Machine-learning estimates (not calculations):

With an ML model of a dielectric-dependent hybrid + SOC, we obtain for NaSbO3/Y0.5Bi0.5ScO3 on LaAl0.5In0.5O3(001) (remark: this method failed a lab check) a valence band step from Y0.5Bi0.5ScO3 to NaSbO3 of -1.56 eV.

Calculations on PbSnO3/BiLuO3 on Ba0.5Pb0.5SnO3(001) with an ML model of a dielectric-dependent hybrid + SOC (remark: this method failed a lab check) yield a valence band step from BiLuO3 to PbSnO3 of -0.46 eV.

With an ML model of a dielectric-dependent hybrid + SOC, we obtain for the SrZrO3/La0.5Bi0.5Al0.25Sc0.75O3 interface, (001) orientation, at the in-plane lattice constant of SrSnO3 (remark: this method failed a lab check) a valence band step from La0.5Bi0.5Al0.25Sc0.75O3 to SrZrO3 of -1.18 eV.

With an ML model of a dielectric-dependent hybrid + SOC, we obtain for the β-Al0.75In0.25GaO3/β-AlGaO3 interface, (001) orientation, at the in-plane lattice constant of β-Al0.75Ga1.25O3 (remark: this method failed a lab check) a valence band step from β-AlGaO3 to β-Al0.75In0.25GaO3 of 0.13 eV.

With an ML model of a dielectric-dependent hybrid + SOC, we obtain for the β-Al0.5In0.25Ga1.25O3/β-(Al0.375Ga0.625)2O3 interface, (001) orientation, at the in-plane lattice constant of β-AlIn0.25Ga0.75O3 (remark: this method failed a lab check) a valence band step from β-Al0.75Ga1.25O3 to β-Al0.5In0.25Ga1.25O3 of 0.12 eV.

With an ML model of a dielectric-dependent hybrid + SOC, we obtain for PbTiO3/BiScO3 on LaAlO3(001) (remark: this method failed a lab check) a valence band step from BiScO3 to PbTiO3 of 0.18 eV.

Calculations on the β-Al0.5In0.25Ga1.25O3/β-(Al0.625Ga0.375)2O3 interface, (010) orientation, at the in-plane lattice constant of β-Al0.25In0.25Ga1.5O3 with an ML model of a dielectric-dependent hybrid + SOC (remark: this method failed a lab check) yield a valence band step from β-Al1.25Ga0.75O3 to β-Al0.5In0.25Ga1.25O3 of 0.16 eV.

Calculations on the β-Al1.5In0.25Ga0.25O3/β-AlGaO3 interface, (−201) orientation, at the in-plane lattice constant of β-Al1.5Ga0.5O3 with an ML model of a dielectric-dependent hybrid + SOC (remark: this method failed a lab check) yield a valence band step from β-AlGaO3 to β-Al1.5In0.25Ga0.25O3 of 0.11 eV.

Calculations on the SrSnO3/CaZrO3 interface, (001) orientation, at the in-plane lattice constant of LaGaO3 with an ML model of a dielectric-dependent hybrid + SOC (remark: this method failed a lab check) yield a valence band step from CaZrO3 to SrSnO3 of -0.38 eV.

Calculations on the BaSn0.25Ti0.75O3/BaZrO3 interface, (001) orientation, at the in-plane lattice constant of CaSnO3 with an ML model of a dielectric-dependent hybrid + SOC (remark: this method failed a lab check) yield a valence band step from BaZrO3 to BaSn0.25Ti0.75O3 of 0.29 eV.

Calculations on the PbSnO3/CaHfO3 interface, (001) orientation, at the in-plane lattice constant of LaScO3 with an ML model of a dielectric-dependent hybrid + SOC (remark: this method failed a lab check) yield a valence band step from CaHfO3 to PbSnO3 of 0.88 eV.

With an ML model of a dielectric-dependent hybrid + SOC, we obtain for the β-(Al0.625Ga0.375)2O3/β-Al0.75In0.25GaO3 interface, (−201) orientation, at the in-plane lattice constant of β-Ga2O3 (remark: this method failed a lab check) a valence band step from β-Al0.75In0.25GaO3 to β-Al1.25Ga0.75O3 of -0.33 eV.

Calculations on the YScO3/CaTi0.75Ge0.25O3 interface, (001) orientation, at the in-plane lattice constant of PrScO3 with an ML model of a dielectric-dependent hybrid + SOC (remark: this method failed a lab check) yield a valence band step from CaTi0.75Ge0.25O3 to YScO3 of -0.05 eV.

Calculations on the SrTiO3/AgNbO3 interface, (001) orientation, at the in-plane lattice constant of BaTiO3 with an ML model of a dielectric-dependent hybrid + SOC (remark: this method failed a lab check) yield a valence band step from AgNbO3 to SrTiO3 of -0.50 eV.

Calculations on the SrZr0.25Ti0.75O3/Sr0.5Ca0.5Sn0.75Ge0.25O3 interface, (001) orientation, at the in-plane lattice constant of SrTiO3 with an ML model of a dielectric-dependent hybrid + SOC (remark: this method failed a lab check) yield a valence band step from Sr0.5Ca0.5Sn0.75Ge0.25O3 to SrZr0.25Ti0.75O3 of 0.63 eV.

With an ML model of a dielectric-dependent hybrid + SOC, we obtain for the Na0.5Ag0.5NbO3/La0.5Y0.5Al0.75Lu0.25O3 interface, (001) orientation, at the in-plane lattice constant of La0.5Y0.5ScO3 (remark: this method failed a lab check) a valence band step from La0.5Y0.5Al0.75Lu0.25O3 to Na0.5Ag0.5NbO3 of 0.51 eV.

Calculations on the PbTiO3/PbTi0.75Ge0.25O3 interface, (001) orientation, at the in-plane lattice constant of Ba0.5Pb0.5TiO3 with an ML model of a dielectric-dependent hybrid + SOC (remark: this method failed a lab check) yield a valence band step from PbTi0.75Ge0.25O3 to PbTiO3 of 0.03 eV.

With an ML model of a dielectric-dependent hybrid + SOC, we obtain for the KTaO3/Ba0.5Pb0.5ZrO3 interface, (001) orientation, at the in-plane lattice constant of SrTiO3 (remark: this method failed a lab check) a valence band step from Ba0.5Pb0.5ZrO3 to KTaO3 of -1.02 eV.

With an ML model of a dielectric-dependent hybrid + SOC, we obtain for Ba0.5Sr0.5TiO3/KTa0.75Nb0.25O3 on SrTiO3(001) (remark: this method failed a lab check) a valence band step from KTa0.75Nb0.25O3 to Ba0.5Sr0.5TiO3 of 0.49 eV.

With an ML model of a dielectric-dependent hybrid + SOC, we obtain for La0.5Bi0.5ScO3/PbTiO3 on LSAT(001) (remark: this method failed a lab check) a valence band step from PbTiO3 to La0.5Bi0.5ScO3 of -0.16 eV.

Calculations on LaAl0.25Sc0.75O3/La0.5Y0.5Sc0.75In0.25O3 on LaScO3(001) with an ML model of a dielectric-dependent hybrid + SOC (remark: this method failed a lab check) yield a valence band step from La0.5Y0.5Sc0.75In0.25O3 to LaAl0.25Sc0.75O3 of 0.05 eV.

Calculations on the SrHfO3/KTaO3 interface, (001) orientation, at the in-plane lattice constant of BaSnO3 with an ML model of a dielectric-dependent hybrid + SOC (remark: this method failed a lab check) yield a valence band step from KTaO3 to SrHfO3 of -0.49 eV.

Calculations on the Sr0.5Pb0.5Zr0.75Ti0.25O3/SrSn0.25Ti0.75O3 interface, (001) orientation, at the in-plane lattice constant of BiScO3 with an ML model of a dielectric-dependent hybrid + SOC (remark: this method failed a lab check) yield a valence band step from SrSn0.25Ti0.75O3 to Sr0.5Pb0.5Zr0.75Ti0.25O3 of 0.81 eV.

Calculations on the LaInO3/NaTaO3 interface, (001) orientation, at the in-plane lattice constant of LaAl0.25Sc0.75O3 with an ML model of a dielectric-dependent hybrid + SOC (remark: this method failed a lab check) yield a valence band step from NaTaO3 to LaInO3 of 0.34 eV.

Calculations on the La0.5Y0.5Sc0.75Lu0.25O3/LaAl0.5Sc0.5O3 interface, (001) orientation, at the in-plane lattice constant of LaLuO3 with an ML model of a dielectric-dependent hybrid + SOC (remark: this method failed a lab check) yield a valence band step from LaAl0.5Sc0.5O3 to La0.5Y0.5Sc0.75Lu0.25O3 of 0.07 eV.

Calculations on the BaSnO3/Sr0.5Pb0.5HfO3 interface, (001) orientation, at the in-plane lattice constant of SrTiO3 with an ML model of a dielectric-dependent hybrid + SOC (remark: this method failed a lab check) yield a valence band step from Sr0.5Pb0.5HfO3 to BaSnO3 of -1.58 eV.

With an ML model of a dielectric-dependent hybrid + SOC, we obtain for the β-Ga2O3/β-(Al0.625Ga0.375)2O3 interface, (010) orientation, at the in-plane lattice constant of β-Al2O3 (remark: this method failed a lab check) a valence band step from β-Al1.25Ga0.75O3 to β-Ga2O3 of 0.10 eV.

Calculations on the YInO3/KTa0.25Sb0.75O3 interface, (001) orientation, at the in-plane lattice constant of Sr0.5Ca0.5ZrO3 with an ML model of a dielectric-dependent hybrid + SOC (remark: this method failed a lab check) yield a valence band step from KTa0.25Sb0.75O3 to YInO3 of 0.39 eV.

With an ML model of a dielectric-dependent hybrid + SOC, we obtain for the LaAl0.25Sc0.75O3/Ba0.5Ca0.5Zr0.25Hf0.75O3 interface, (001) orientation, at the in-plane lattice constant of BiScO3 (remark: this method failed a lab check) a valence band step from Ba0.5Ca0.5Zr0.25Hf0.75O3 to LaAl0.25Sc0.75O3 of 0.60 eV.

Calculations on the β-Al1.25In0.5Sc0.25O3/β-AlIn0.25Ga0.75O3 interface, (001) orientation, at the in-plane lattice constant of β-Ga2O3 with an ML model of a dielectric-dependent hybrid + SOC (remark: this method failed a lab check) yield a valence band step from β-AlIn0.25Ga0.75O3 to β-Al1.25In0.5Sc0.25O3 of -0.05 eV.

Calculations on the LaScO3/La0.5Y0.5Sc0.5Lu0.5O3 interface, (001) orientation, at the in-plane lattice constant of Sr0.5Pb0.5HfO3 with an ML model of a dielectric-dependent hybrid + SOC (remark: this method failed a lab check) yield a valence band step from La0.5Y0.5Sc0.5Lu0.5O3 to LaScO3 of -0.22 eV.

With an ML model of a dielectric-dependent hybrid + SOC, we obtain for the β-(In0.125Ga0.875)2O3/β-AlIn0.5Ga0.5O3 interface, (001) orientation, at the in-plane lattice constant of β-Al1.5In0.5O3 (remark: this method failed a lab check) a valence band step from β-AlIn0.5Ga0.5O3 to β-In0.25Ga1.75O3 of -0.02 eV.